Output of a DFT surrogate for known or invented materials (not first-principles results).

When V₅In intermetallic (Cmmm) is calculated with ML-r²SCAN, the reflectance (dip in reflectance) is 51 %.

We ran ML-r²SCAN on DyNi₃Al₉ intermetallic (R32) and found that its longitudinal sound speed is 7.1 km/s.